{"formula": "Li14P2O3N6", "sg": "P-3", "xc": "ML-r2SCAN", "total (electronic + ionic) dielectric constant": 8.9}